Rough figures, taken from calculations and perturbed at random.

With the approximate r²SCAN+rVV10 with HSE06 band edges functional, the VBM of Ca2SiO4 relative to Sr3SiO5 for the Ca2SiO4(010) (Pnma)/Sr3SiO5(110) (P4/ncc) heterojunction works out to about -0.9 eV.
Note that the approximate r²SCAN+rVV10 with HSE06 band edges VBM of GeSe relative to Li2CN2 for the GeSe(100) (Pnma)/Li2CN2(101) (I4/mmm) heterojunction is 1.1 eV.
Q: What is the approximate r²SCAN+rVV10 with HSE06 band edges VBM of AgYTe2 relative to ScTaO4 for the AgYTe2(001) (P-421m)/ScTaO4(010) (P2/c) heterojunction? A: about 3.8 eV.
Approximate r²SCAN+rVV10 with HSE06 band edges puts the VBM of Cs2HgO2 relative to Bi2In4S9 for the Cs2HgO2(101) (I4/mmm)/Bi2In4S9(100) (P21/m) heterojunction at about 1.18 eV.
Using approximate r²SCAN+rVV10 with HSE06 band edges, we find that the VBM of BaCu2Se2 relative to LiC for Pnma BaCu2Se2(100) on Immm LiC(011) is 2.33 eV.
For the VBM of Rb2Se relative to BaTe2 for the Rb2Se(110) (Fm-3m)/BaTe2(112) (I4/mcm) heterojunction, the approximate r²SCAN+rVV10 with HSE06 band edges value is about -1.4 eV.
The VBM of HfO2 relative to CdP2 for P42/nmc HfO2(100) on Pna21 CdP2(100), according to approximate r²SCAN+rVV10 with HSE06 band edges, is about -2.8 eV.
In the case of the Tl2PtCl6(111) (Fm-3m)/Rb2TeCl6(111) (Fm-3m) heterojunction, the VBM of Tl2PtCl6 relative to Rb2TeCl6 from approximate r²SCAN+rVV10 with HSE06 band edges is -0.95 eV.
The VBM of SrMg2As2 relative to BaAgP obtained with approximate r²SCAN+rVV10 with HSE06 band edges for the SrMg2As2(0001) (P-3m1)/BaAgP(0001) (P63/mmc) heterojunction is about -1.11 eV.
For reference, the approximate r²SCAN+rVV10 with HSE06 band edges VBM of HfO2 relative to Te for the HfO2(001) (P42/nmc)/Te(10-10) (P3121) heterojunction is about -4.1 eV.
Question: For the LaOS(201) (Cmce)/SrHCl(001) (P4/nmm) heterojunction, what is the VBM of LaOS relative to SrHCl in approximate r²SCAN+rVV10 with HSE06 band edges? Answer: 1.9 eV.
Approximate r²SCAN+rVV10 with HSE06 band edges predicts the VBM of BP relative to NiBr2 for the BP(111)B (F-43m)/NiBr2(0001) (R-3m) heterojunction to be 0.7 eV.
